Output of a DFT surrogate for real and hypothetical materials:

ML-r2SCAN run on NiPt2In6(001) surface in I4/mmm, #139 finished: surface energy per unit area = 1.0 J m-2
ML-r2SCAN+rVV10 run on film of P6_3/mmc Zr(0001) on F-43m ZnTe(110) (remark: this method failed a lab check) finished: interface separation energy = 1.9 J m-2